| Formula | Symmetry | Theory | Lowest of the three principal unscreened plasma energies [eV] |
|---|---|---|---|
| Zr2Pt9Bi | P4/mmm | ML-r²SCAN | 1.6 |
| SrMgPdZn | R3m | ML-r²SCAN | 3.9 |
| CaTa$_{15}$NbVFe | R-3m | ML-r²SCAN | 2.5 |
| Sr$_4$Sc$_4$ZnGa$_4$Sn$_6$Rh$_9$ | C2/m | ML-r²SCAN | 1.6 |
| Ag1 Ca4 Nd1 | P4/mmm | ML-r²SCAN | 2.1 |
| BaLa$_2$Co | P-3m1 | ML-r²SCAN | 2.5 |
| In5Zr8N11 | Pc | ML-r²SCAN | 1.1 |
| La$_2$ZrFe$_3$B$_5$O$_2$ | P4mm | ML-r²SCAN | 1.1 |